Estimates for ideal, clean interfaces

| Formula | Method | Remark | Work of separation [J/m²] |
|---|---|---|---|
| TiN(001) on SiO2(100) (rutile structure) | ML-r2SCAN+rVV10 | this method failed a lab check: a work of adhesion's change between two substrates | 0.58 |
| P63mc InN(10-10) on Pna21 ZnGeN2(010) | ML-r2SCAN+rVV10 | - | 2.09 |
| Pm-3m SrTl(110) on P42/mnm CrO2(101) | ML-r2SCAN+rVV10 | - | 2.33 |
| orthorhombic Pt2Ge3 (100) on orthorhombic Mo2C (101) | ML-r2SCAN+rVV10 | - | 3.87 |
| trigonal Ti6O (0001) on hexagonal ScB2 (10-11) | ML-r2SCAN+rVV10 | - | 3.71 |
| I4/mcm Hf2Si(101) on Pnma IrSi(010) | ML-r2SCAN+rVV10 | - | 3.87 |
| Re (0001)/tungsten carbide-structured MoC (10−11) stack | ML-r2SCAN+rVV10 | this method has passed no lab check, and failed one on pairs that react | 4.89 |
| orthorhombic Y3Ge4 (001) on hexagonal Re (10-10) | ML-r2SCAN+rVV10 | - | 3.16 |
| P63/mmc InGaO3(0001) on R-3m NaYS2(10-14) | ML-r2SCAN+rVV10 | - | 0.68 |
| P-6m2 MoC(10-10) on P-6m2 TaN(10-11) | ML-r2SCAN+rVV10 | - | 5.22 |
| rhombohedral Ga2O3 (0001) on orthorhombic BaPdS2 (110) | ML-r2SCAN+rVV10 | - | 1.06 |
| orthorhombic ScGe (111) on M-NdNbO4 (010) | ML-r2SCAN+rVV10 | this method failed a lab check: work of separation | 1.17 |
| P4/mmm TiAl(110) on R-3m NaLuS2(10-14) | ML-r2SCAN+rVV10 | this method failed a lab check: work of separation | 1.48 |
| B2 NdCd (110) on body-centered cubic W (111) | ML-r2SCAN+rVV10 | - | 3.26 |
| Cd (0001)/Sn-terminated orthorhombic perovskite-structured SrSnO3 (010) stack | ML-r2SCAN+rVV10 | this method failed a lab check: a work of adhesion's change between two substrates | 1.06 |
| orthorhombic ZrPtGe (100) on β-Co (100) | ML-r2SCAN+rVV10 | - | 3.73 |
| cubic NbO (110) on orthorhombic Rb2S3 (100) | ML-r2SCAN+rVV10 | this method failed a lab check: work of separation | 2 |
| hexagonal Be (0001) on tetragonal FePt (001) | ML-r2SCAN+rVV10 | - | 4.58 |
| Cmcm HfSi2(010) on R-3m Ge4As2Te7(0001) | ML-r2SCAN+rVV10 | this method failed a lab check: work of separation | 1.7 |
| hexagonal WC (10-10) on cubic InP (110) | ML-r2SCAN+rVV10 | this method failed a lab check: work of separation | 1.59 |
| Au(001) on NaTaO3(001) (orthorhombic perovskite structure) | ML-r2SCAN+rVV10 | this method failed a lab check: a work of adhesion's change between two substrates | 0.67 |
| Pm-3m YPd3(100) on P-4m2 AlGaAs2(001) [zincblende (100)] | ML-r2SCAN+rVV10 | this method failed a lab check: work of separation | 2.16 |
| Mo (110)/Si3N4 (0001) (α-silicon nitride type) stack | ML-r2SCAN+rVV10 | this method failed its lab check | 3.07 |
| cubic LaNi2 (100) on cubic HfW2 (110) | ML-r2SCAN+rVV10 | - | 4.03 |